{"formula": "Mn2C", "sg": "No. 60", "xc": "ML-r2SCAN meta-GGA", "single-crystal elastic constant C12 [GPa]": 104}
{"formula": "Mg2SiGeP4", "sg": "P4/mmm", "xc": "ML-r2SCAN meta-GGA", "universal anisotropy index A^U": 1.13}
{"formula": "CaB12C2", "sg": "Imma", "case": "interstitial Mn, in the growth that favours it most", "xc": "ML-r2SCAN with HSE06 band edges", "remark": "further charges may be stable", "formation energy in the +2 charge state with the Fermi level at the valence band maximum [eV]": 1.34}
{"formula": "CsK3CdAsP", "sg": "No. 160", "xc": "ML-HSE06 hybrid DFT", "predicted lowest direct energy gap with spin–orbit effects [eV]": 1.31}
{"formula": "SrCuHg6", "sg": "P4/mmm", "xc": "ML-r2SCAN meta-GGA", "minimum Drude plasma frequency over polarization directions [eV]": 5.16}
{"formula": "Sr2YIrO5", "sg": "No. 113", "xc": "ML-r2SCAN+U", "magnetic moment per atom [μ_B/atom]": 0.000}
{"formula": "ThIr3P2", "sg": "No. 15", "xc": "ML-r2SCAN meta-GGA", "width of the hyperbolic frequency range [eV]": 0.000}
{"formula": "Y5ZnCu9Pt5", "sg": "P4/mnc", "xc": "ML-r2SCAN meta-GGA", "interband part of Im ε(ω) at a photon energy of 5 eV": 7.35}
{"formula": "ordered Hf0.5Zr0.5Ga", "sg": "No. 119", "xc": "ML-r2SCAN meta-GGA", "interband part of Im ε(ω) at a photon energy of 1.5 eV": 20.1}
{"formula": "La4AsP2O", "sg": "No. 63", "xc": "ML-r2SCAN+rVV10", "perceptual lightness L*": 63.1}
{"formula": "ordered Cs1.2Rb0.8SeBr6", "sg": "No. 160", "xc": "ML-r2SCAN+rVV10", "mn* parallel to the (001) plane [m_0]": 0.71}
{"formula": "Ba6Si8Te17S8", "sg": "C2/m", "xc": "ML-r2SCAN+rVV10", "predicted energy gap including spin-orbit interaction [eV]": 1.15}